These calculated values have been blurred a little, so none is exact

{"formula": "Y2O3", "sg": "Ia-3", "case": "Si migration by the interstitial mechanism, bixbyite, charge 0", "xc": "approximate HSE06 hybrid DFT", "Em (3D) [eV]": 1.39}
{"formula": "bulk 2H-WSe₂", "case": "migration of the hafnium interstitial, 2+ charge state, unpaired electrons: 2", "xc": "approximate r2SCAN meta-GGA", "remark": "r2SCAN's barrier changed by -0.15 eV from the smaller supercell to the larger, so it may not be converged in the cell's size", "(0 0 1) in-plane migration barrier [eV]": 0.35}
{"formula": "MoS2", "sg": "P63/mmc", "case": "Br migration by the interstitial mechanism, bulk 2H, charge -1", "xc": "approximate r2SCAN meta-GGA", "remark": "r2SCAN's barrier changed by -0.31 eV from the smaller supercell to the larger, so it may not be converged in the cell's size", "(0 0 1) in-plane migration barrier [eV]": 0.74}
{"formula": "SiO2", "sg": "P3221", "case": "Ca migration by the interstitial mechanism, α-quartz, charge +2", "xc": "approximate r2SCAN meta-GGA", "migration barrier height along [0 0 1] [eV]": 0.06}